ML estimates for materials that may not exist (not first-principles results):

We ran ML-DFT-r2SCAN on MnPbCdO2Cl2 (Cm) and found that its hole mass is 5.0 m_e. When Rh2Ir3Nb5Ca6O26 (R3) is calculated with ML-DFT-r2SCAN, the hole mass is 4.9 m_e. We ran ML-DFT-r2SCAN on Mg3Ba2F10 (C2/m) and found that its hole mass is 13.4 m_e. We ran ML-r2SCAN+rVV10 on Li4Cs6Po5S6O9 (P-1) and found that its hole mass is 5.7 m_e. When CrZn2K7H15 (Pm) is calculated with ML-DFT-r2SCAN, the hole mass is 20.2 m_e. We ran ML-r2SCAN+rVV10 on PbCPH6Cl3 (Pm) and found that its hole mass is 0.291 m_e. We ran ML-DFT-r2SCAN on ordered K0.875Na0.125PaS2O (P2_1) and found that its hole mass is 3.5 m_e. We ran an ML model of a calculation of effective masses (r2SCAN on HSE06's structure, without spin-orbit coupling) on Nb2SrSb2O9 (I4/mmm) and found that its mean hole mass is 1.68 mₑ. We ran ML-DFT-r2SCAN on AgSnAsS4 (Imma) and found that its hole mass is 0.81 m_e. When SrLiBr4 (C2/c) is calculated with ML-r2SCAN+U+rVV10, the hole mass is 3.2 m_e. When ordered Ba0.25Sr0.5Ca0.25Te (C222) is calculated with ML-r2SCAN+rVV10, the hole mass is 0.66 m_e. When C15H26Br2N2Zn (P1) is calculated with ML-r2SCAN+rVV10, the hole mass is 9.5 m_e. When ZrK2Cl4F2 (C2/m) is calculated with ML-r2SCAN+rVV10, the hole mass is 1.97 m_e. We ran ML-r2SCAN+U on FeGaRbO4 (P-1) and found that its hole mass is 7.5 m_e. We ran ML-r2SCAN+rVV10 on Zr5Cs4O12 (R-3m) and found that its hole mass is 3.7 m_e. When Mg5SrSb4 (P-3m1) is calculated with ML-r2SCAN+rVV10, the hole mass is 0.35 m_e. When WGeO4 (P2/c) is calculated with an ML model of a calculation of effective masses (r2SCAN on HSE06's structure, without spin-orbit coupling), the mean hole mass is 1.59 mₑ. We ran ML-DFT-r2SCAN on Cu3Sr2PO4F7 (P2_12_12_1) and found that its hole mass is 12.1 m_e. We ran ML-DFT-r2SCAN on TlLiFr2F6 (Fm-3m) and found that its hole mass is 4.6 m_e. When U2HgCl6 (P-31m) is calculated with ML-r2SCAN+rVV10, the hole mass is 15.4 m_e. We ran ML-r2SCAN+rVV10 on InAgBr4 (P2_1/c) and found that its hole mass is 2.62 m_e. When Rb2NaSnOF5 (I4mm) is calculated with ML-DFT-r2SCAN, the hole mass is 3.9 m_e. When K2CdZnF6 (Fm-3m) is calculated with ML-DFT-r2SCAN, the hole mass is 1.09 m_e. We ran ML-r2SCAN+rVV10 on MgLaCsBr6 (P-1) and found that its hole mass is 5.5 m_e. When UTeO4 (R-3m) is calculated with ML-r2SCAN+U, the hole mass is 4.2 m_e. We ran ML-r2SCAN+rVV10 on YPoI (P2/c) and found that its hole mass is 0.54 m_e. We ran ML-r2SCAN+rVV10 on AcBr4 (C2/m) and found that its hole mass is 2.74 m_e. When V2BaF12 (C2) is calculated with ML-r2SCAN+rVV10, the hole mass is 22.7 m_e. When NiMg2CuO4 (Imma) is calculated with ML-r2SCAN+U, the hole mass is 1.91 m_e. When MoBa3O4Cl2 (Amm2) is calculated with ML-DFT-r2SCAN, the hole mass is 8.1 m_e. When Cd3Al4Rb3Sb5As2 (P6_3/mmc) is calculated with ML-r2SCAN+rVV10, the hole mass is 0.38 m_e. When Na3YF6 (R-3) is calculated with ML-DFT-r2SCAN, the hole mass is 19.3 m_e.